Surrogate-model predictions

beta-gallium sesquioxide [C2/m, monoclinic], Ga vacancy next to Mn incorporated on the Ga sublattice | ML-HSE | binding energy (positive if they attract) (Mn_Ga(+1) + v_Ga(-1) → Mn_Ga–v_Ga(0)) 0.78 eV
zinc blende gallium monophosphide [F4̄3m, cubic], Li in an interstitial position next to F incorporated on the P sublattice | surrogate HSE | binding energy (positive if they attract) (F_P(-2) + Li_i(+1) → F_P–Li_i(-1)) 1.58 eV
sphalerite-type cadmium(II) telluride, Ti incorporated on the Cd sublattice next to Mn incorporated on the Cd sublattice | estimated HSE | binding energy (positive if they attract) (Mn_Cd(0) + Ti_Cd(0) → Mn_Cd–Ti_Cd(0)) 0.17 eV
HfSiO4 [I41/amd], Zr on Si's site next to interstitial Co | estimated HSE | binding energy (positive if they attract) (Fermi level at the valence band's top) 0.18 eV
4H-carborundum, Cl in an interstitial position next to Te incorporated on the C sublattice | ML-estimated HSE | binding energy (positive if they attract) (Fermi level at the conduction band's bottom) 0.54 eV
theta-aluminum(III) oxide, Cl incorporated on the O sublattice next to C incorporated on the O sublattice | estimated HSE | binding energy (positive if they attract) (C_O(+4) + Cl_O(+1) → C_O–Cl_O(+5)) -1.43 eV
Si2N2O [Cmc21], S on O's site next to interstitial K | surrogate HSE | binding energy (positive if they attract) (S_O(0) + K_i(+1) → S_O–K_i(+1)) 0.25 eV
h-boron nitride, Li in an interstitial position next to Mg incorporated on the B sublattice | estimated HSE | binding energy (positive if they attract) (between neutral defects) 5.51 eV
zinc monoselenide [F4̄3m, cubic], Sn interstitial migration, zinc-blende, +4 charge state | ML-estimated HSE | migration barrier 1.75 eV
bixbyite In2O3 [Ia-3], N on O's site next to interstitial Li | surrogate HSE (remark: shallow levels aren't counted) | transition level below conduction band (+4/+3) 1.73 eV
monoclinic hafnium(IV) oxide [P2₁/c, monoclinic], W incorporated on the Hf sublattice next to Cu incorporated on the Hf sublattice | ML-estimated HSE (remark: shallow levels aren't counted) | transition level above valence band (0/-1) 2.71 eV
hexagonal La2O3 [P-3m1], Al on La's site next to As on O's site | surrogate HSE | binding energy (positive if they attract) (Al_La(0) + As_O(+3) → Al_La–As_O(+3)) 1.69 eV